Surrogate-model predictions

P212121 barium germanate (001) grown on P-3m1 SrMg2Sb2(0001) by ML-predicted r2SCAN+rVV10 -> work of separation W_sep 0.82 J/m^2
Cu3Au(111) in contact with B-terminated ditantalum boride (001) by ML-predicted r2SCAN+rVV10 (remark: this method has passed no lab check, and failed one on pairs that react) -> work of separation W_sep 3.41 J/m^2
P63/mmc PdTe(10-10) on Pnma SrZrO3(001) by ML-predicted r2SCAN+rVV10 (remark: this method failed a lab check: work of separation) -> work of separation W_sep 0.66 J/m^2
P63/mmc Ti2AlN(0001) grown on Im-3m tungsten(110) by ML-predicted r2SCAN+rVV10 -> work of separation W_sep 6.04 J/m^2
P4132 Mo3Al2C(100) grown on Pm-3m HoRh(110) by ML-predicted r2SCAN+rVV10 -> work of separation W_sep 3.41 J/m^2
P42/m palladium sulfide (101) grown on F-43m YNiSb(110) by ML-predicted r2SCAN+rVV10 -> work of separation W_sep 2.42 J/m^2
Pm-3n Nb3Pt(110) grown on Fm-3m strontium chloride (110) by ML-predicted r2SCAN+rVV10 (remark: this method failed a lab check: work of separation) -> work of separation W_sep 1.1 J/m^2
Pmmn Ag3Sn(100) grown on P63/mmc rhenium(0001) by ML-predicted r2SCAN+rVV10 -> work of separation W_sep 2.9 J/m^2
Pm-3m HoRh(100) on P21/c Pd7Se2(001) by ML-predicted r2SCAN+rVV10 -> work of separation W_sep 3.62 J/m^2
P63/mmc vanadium aluminum carbide (0001) grown on P-6m2 tungsten carbide (11-20) by ML-predicted r2SCAN+rVV10 -> work of separation W_sep 6.1 J/m^2
P63/mmc zirconium(0001) grown on C2/c tantalum pentoxide (100) by ML-predicted r2SCAN+rVV10 (remark: this method failed a lab check: work of separation) -> work of separation W_sep 3.15 J/m^2
P63/mmc neodymium(0001) grown on Im-3m potassium(111) by ML-predicted r2SCAN+rVV10 -> work of separation W_sep 0.55 J/m^2
Fm-3m platinum(100) grown on I4/m Nb5Se4(100) by ML-predicted r2SCAN+rVV10 -> work of separation W_sep 2.41 J/m^2
Pm-3m Ti3AlN(100) grown on Fm-3m calcium fluoride (110) by ML-predicted r2SCAN+rVV10 (remark: this method failed a lab check: work of separation) -> work of separation W_sep 0.81 J/m^2
R-3c nickel carbide (01-12) grown on Pm-3m TiRe(111) by ML-predicted r2SCAN+rVV10 -> work of separation W_sep 5.05 J/m^2
iron(110) in contact with N-terminated ditantalum nitride (11−21) by ML-predicted r2SCAN+rVV10 (remark: this method has passed no lab check, and failed one on pairs that react) -> work of separation W_sep 3.25 J/m^2